Within ML-DFT (r2SCAN), Ba$_3$Mg$_5$Ag$_3$Sb$_6$Au$_6$ in I-4m2 is found to have a density of electronic states at ε$_F$ of 0.163 per eV per atom.